Output of a DFT surrogate (not simulated directly)

With an ML model of a dielectric-dependent hybrid+SOC, we obtain for SrHfO3/Ba0.5Sr0.5ZrO3 on KNb0.5Sb0.5O3(001) (remark: this method failed a lab check) a hole barrier from the first layer into the second of 0.01 eV.
Calculations on NiSc2Zn2 (space group P4/mbm) with ML-r2SCAN yield a predicted band gap of 0.00 eV.